Estimated by a model fitted to DFT

wurtzite GaN, C_Ga-Hf_Ga complex; ML-HSE06; charge-conserving binding energy for C_Ga(+1) + Hf_Ga(+1) + e⁻ → C_Ga–Hf_Ga(+1) 0.55 eV
monoclinic ZrO2 [P21/c], nearest-neighbor pair of a N interstitial and substitutional S on the O sublattice; ML-HSE06; binding energy (positive if they attract) (S_O(+4) + N_i(+2) → S_O–N_i(+6)) -0.63 eV
crystalline InGaZnO4, with Ga and Zn ordered in rows, one Na atom in place of a host Ga atom paired with interstitial Ga at nearest-neighbour distance; ML-HSE06; binding energy of the pair in charge state +1 3.59 eV
beta-Ga2O3 [C2/m], complex of Ag replacing a Ga atom and Si substituting for Ga; ML-estimated HSE06; Fermi-level-dependent binding energy at the host's own trapped hole's level 0.03 eV
beta-Si3N4, nearest-neighbor pair of a Na atom occupying a Si site and Mn substituting for Si; ML-estimated HSE06; charge-conserving binding energy for Mn_Si(-2) + Na_Si(-3) → Mn_Si–Na_Si(-5) -2.29 eV
4H-SiC, Al on C's site next to interstitial H; ML-HSE06; binding energy (positive if they attract) (Al_C(-1) + H_i(-1) → Al_C–H_i(-2)) -0.32 eV
diamond (carbon), substitutional Mg atom next to a substitutional vanadium atom; estimated hybrid DFT (HSE06); binding energy of the complex for p-type limit, E_F = E_v (positive = bound) 3.21 eV
wurtzite AlN [P63mc], C on Al's site next to Mg on Al's site; estimated HSE06; neutral-state association energy 4.29 eV
zinc-blende GaAs [F-43m], complex of one N atom in an interstitial position and the Li-on-Ga substitution at nearest-neighbour separation; surrogate HSE06; binding energy of the 0 complex 1.27 eV
alpha-Al2O3 [R-3c], complex of substitutional molybdenum on the aluminum sublattice and substitutional zirconium on the aluminum sublattice; ML-HSE06; stabilization energy of the pair in Mo_Al(-2) + Zr_Al(-1) → Mo_Al–Zr_Al(-3) 1.32 eV
rhombohedral LaAlO3, V_Al-Be_i complex; surrogate HSE06; neutral-state association energy 9.95 eV
silicon, interstitial vanadium paired with a substitutional Pd dopant; ML-estimated HSE06; complex binding energy for (Pd_Si–vanadium_i)⁻ formed from Pd_Si⁻ + vanadium_i⁰ (positive = bound) 1.51 eV